At the ML-r²SCAN+U level, GaOs2O6 (P42/mnm) shows a volume of 10.4 Å³/atom. According to ML-r2SCAN, La10CuAgPd (I4/mmm) has a least unscreened plasma energy over polarisations of 2.47 eV. According to ML-r²SCAN+rVV10, a-La0.34Zr0.34Y0.32O1.67 (remark: a learned potential made the glass) has a mean coordination of the cations of 6.43. At the ML-r²SCAN+rVV10 level, Cr2S3Cl4O7 (P212121) shows a hole mass (along c) of 20.1 m_e. At the ML-r2SCAN level, LaNiInAu2 (I-4m2) shows a reflectance (650 nm) of 58.2 %. At the ML-r2SCAN level, Cu5W (P-62m) shows a states at the Fermi level of 0.443 per eV per atom. According to ML-r²SCAN+rVV10, Ti6MnP2 (P-62m) has a spin polarisation at Fermi level of 6 %. According to ML-HSE06, Ca2BiScO6 (P21/c) has a refractive index of 2.03. According to ML-r2SCAN, Ru2Co2Al (Pmm2) has a rms Fermi velocity of 2.89 ×10⁵ m/s. According to ML-DD-r²SCANH with spin-orbit coupling, AlMo2N5 (P-3) has an excess of the least direct gap over the band gap by DD-r2SCANH of 0.148 eV. According to ML-r2SCAN, Sr2CuB10 (Pbam) has a highest plasma frequency of 3.06 eV. At the ML-r2SCAN level, Tb4P3Se (Cmmm) shows a states at the Fermi level of 0.194 per eV per atom.